Estimates, from a fitted model

Columns: ML-estimated band-gap energy [eV]; ML-estimated highest optical phonon frequency [cm⁻¹]
Ga0.94In0.06Se, 2.02, 310
CrO0.8S0.2Br, 1.75, 620
Tl0.08TePb0.92, 0.31, 45
K3Cu2Cl7, 2.02, 310
WS1.85Se0.15, 2.00, 450
RbInAs2O7, 4.08, 1000
CdCl10, 3.22, 500
ZrGa2Ni5O10, 3.54, 720
Al2FeS4, 1.93, 510
BaLa4Zr4O15, 5.05, 740
Rb2TeCl2.4Br3.6, 2.16, 260
Cs2InCuTe4, 1.01, 190
CrSiS3, 1.65, 640
Sr0.4Zn0.6SiSb2, 0.65, 360
Cs7Cr2PbI15, 1.62, 180
MnIrSe3, 0.65, 240
InCrS3, 1.19, 380
TlSc(SeO4)2, 4.35, 950
Sb0.25In0.75Cl3, 3.94, 330
V2.1P0.9MoO6, 0.52, 870
Fe0.9Cu0.1Cr2S4, 0.98, 380
Nd0.4Sm1.6O3, 4.81, 590
Sc2Bi3N7, 1.23, 800
Ga0.8Sb1.2Te0.15, 0.61, 230